However they are worded, all statements below give machine-learned estimates of the named method's results, not calculations or measurements. Some random noise has been added.

If you need the pair binding energy for O occupying one Si site and substitutional Hf side by side in Si (Fd-3m) (remark: all defects neutral), ML-predicted HSE06 gives about 2.80 eV.
The ML-predicted HSE06 data give the defect binding energy (pair and separate parts all uncharged, positive means bound) for a complex of Br substituting for Si and Ca occupying one Ge site at nearest-neighbour separation in SiGe as 3.43 eV.
Within the ML-predicted HSE06 approximation, the defect-pair binding energy for Ag at a site normally held by Si directly beside Cr at an interstitial site in SiGe (F-43m) (remark: all defects neutral) takes the value 1.97 eV.
Density functional theory with ML-predicted HSE06 puts the binding energy of the added interstitial for Ge (Fd-3m) containing Ag at an interstitial site attached to the vacancy-centred Te3V cluster (remark: all defects neutral) at 1.8 eV.
The entry for one C atom in an interstitial position immediately neighbouring substitutional Na on the Si site in SiGe (F-43m) records the ML-predicted HSE06 association energy (energy released on pairing, with all species neutral) as about 2.6 eV.
For a system consisting of the first-neighbour pair formed by an extra Sc atom between lattice sites and the Be_Si substitutional defect in SiGe, ordered as zinc blende (the real alloy is random), the ML-predicted HSE06 binding energy (separated minus paired, all defects neutral) is 2.4 eV.
ML-predicted HSE06 puts the trap binding energy (last interstitial only, all species neutral, positive if trapped) for the complex formed when one Ti atom in an interstitial position joins the As4V cluster in silicon at 1.8 eV.
For substitutional Zr on the Ge site next to Li at an interstitial site in germanium (remark: all defects neutral), the ML-predicted HSE06 defect-defect binding energy is 1.0 eV.
The binding energy (energy released when two neutral defects form a neutral pair) for one Sr atom in place of a host Si atom as a nearest neighbour of F occupying one Ge site in SiGe, according to ML-predicted HSE06, is about 3.8 eV.
For As occupying one Si site immediately neighbouring Br occupying one Si site in SiGe (remark: all defects neutral), we find the ML-predicted HSE06 binding energy to be 0.58 eV.
Based on ML-predicted HSE06, the neutral-state binding energy for the Ta_i defect adjacent to one Pt atom in place of a host Ge atom in SiGe, ordered as zinc blende (the real alloy is random) is estimated at 1.4 eV.
The predicted interstitial trapping energy for germanium containing an extra F atom between lattice sites attached to a cluster of one C substituted next to a vacancy (remark: all defects neutral), using ML-predicted HSE06, is 1.9 eV.
According to ML-predicted HSE06, the trap binding energy (last interstitial only, all species neutral, positive if trapped) for a monovacancy with one C substituted in its first shell in Ge (Fd-3m) after capturing the Co interstitial equals about 4.4 eV.
If you need the neutral binding energy (referenced to the two isolated neutral defects, positive if pairing is favoured) for the first-neighbour pair formed by the Cu-on-Si substitution and a single La atom replacing Ge in SiGe, ordered as zinc blende (the real alloy is random), ML-predicted HSE06 gives 2.11 eV.
For the overall cluster binding energy (all species neutral, positive when more stable than the fully separated parts) for a complex of one vacancy and three As on adjoining lattice sites in germanium, the ML-predicted HSE06 value is 4.65 eV.
The ML-predicted HSE06 defect-pair binding energy for the Ni_i defect adjacent to the Sb-on-Ge substitution in germanium (remark: all defects neutral) is 0.2 eV.
This section concerns the Ta-on-Ge substitution with one Se atom in place of a host Ge atom as its nearest neighbour in SiGe (F-43m), whose pairing energy (isolated neutral defects minus neutral pair, positive if bound) in ML-predicted HSE06 is 1.2 eV.
For H at an interstitial site in the first coordination shell of Nb at a site normally held by Si in SiGe, the ML-predicted HSE06 pair stabilization energy (energy saved by combining two neutral defects into a neutral complex) is 1.38 eV.
